Surrogate-model predictions

With surrogate r²SCAN+rVV10, we obtain for P63/mmc Tc(0001) on F-43m InSb(111)A (remark: this method failed a lab check: work of separation) a W_sep of 2.37 J m-2. With surrogate r²SCAN+rVV10, we obtain for a Pm-3m BaSnO3(110)/Fm-3m ThO2(110) junction a W_sep of 1.52 J m-2.